{"compound": "Al7Ni5Pt", "space_group": "Imm2, #44", "method": "ML-r2SCAN meta-GGA", "ħω_p,min [eV]": 2.69}
{"compound": "CuNiSe4", "space_group": "P2/m, #10", "method": "ML-r2SCAN meta-GGA", "ħω_p,min [eV]": 3.49}
{"compound": "Ru7Zn3", "space_group": "C2/m, #12", "method": "ML-r2SCAN meta-GGA", "ħω_p,min [eV]": 2.57}
{"compound": "AlMg2Sr5", "space_group": "Pbam, #55", "method": "ML-r2SCAN meta-GGA", "ħω_p,min [eV]": 1.72}
{"compound": "In8Ta3Ti", "space_group": "P3m1, #156", "method": "ML-r2SCAN meta-GGA", "ħω_p,min [eV]": 2.52}
{"compound": "B4CrV", "space_group": "P2, #3", "method": "ML-r2SCAN meta-GGA", "ħω_p,min [eV]": 2.11}
{"compound": "Ca8Co3Rh", "space_group": "Cm", "method": "ML-r2SCAN meta-GGA", "ħω_p,min [eV]": 1.30}
{"compound": "AlB2IrTi", "space_group": "Amm2, #38", "method": "ML-r2SCAN meta-GGA", "ħω_p,min [eV]": 2.66}
{"compound": "Fe2IrZn", "space_group": "P4/mmm, #123", "method": "ML-r2SCAN meta-GGA", "ħω_p,min [eV]": 4.83}
{"compound": "Ca2MgGeC", "space_group": "P4/mmm", "method": "ML-r2SCAN meta-GGA", "ħω_p,min [eV]": 1.95}
{"compound": "ZrPtZn2", "space_group": "Cccm", "method": "ML-r2SCAN meta-GGA", "ħω_p,min [eV]": 3.60}
{"compound": "AlGa12Zn6", "space_group": "R-3, #148", "method": "ML-r2SCAN meta-GGA", "ħω_p,min [eV]": 5.79}
{"compound": "Ca2HfN4Ta", "space_group": "P2/m, #10", "method": "ML-r2SCAN meta-GGA", "ħω_p,min [eV]": 4.07}
{"compound": "Sc6PdAl", "space_group": "I4/mmm", "method": "ML-r2SCAN meta-GGA", "ħω_p,min [eV]": 1.45}
{"compound": "La32Mg2TiFe2", "space_group": "R3m", "method": "ML-r2SCAN meta-GGA", "ħω_p,min [eV]": 1.39}
{"compound": "Y3Rh3S8", "space_group": "R-3m", "method": "ML-r2SCAN meta-GGA", "ħω_p,min [eV]": 1.09}
{"compound": "Al3La3Mg11Sr13", "space_group": "Immm, #71", "method": "ML-r2SCAN meta-GGA", "ħω_p,min [eV]": 1.35}
{"compound": "Ba5Sc", "space_group": "C2/m, #12", "method": "ML-r2SCAN meta-GGA", "ħω_p,min [eV]": 1.20}
{"compound": "AsSn2Ta5", "space_group": "I4/mcm, #140", "method": "ML-r2SCAN meta-GGA", "ħω_p,min [eV]": 3.54}
{"compound": "Y5Ru2W", "space_group": "I4/mcm", "method": "ML-r2SCAN meta-GGA", "ħω_p,min [eV]": 2.19}
{"compound": "Au5NbZr6", "space_group": "Cmmm, #65", "method": "ML-r2SCAN meta-GGA", "ħω_p,min [eV]": 3.28}
{"compound": "Bi8Ca13Sb4Tl3", "space_group": "Cmmm, #65", "method": "ML-r2SCAN+rVV10", "ħω_p,min [eV]": 0.61}
{"compound": "CaGa6Rh6", "space_group": "Immm, #71", "method": "ML-r2SCAN meta-GGA", "ħω_p,min [eV]": 2.63}
{"compound": "NiS5TiY2", "space_group": "Cmc21, #36", "method": "ML-r2SCAN meta-GGA", "ħω_p,min [eV]": 0.22}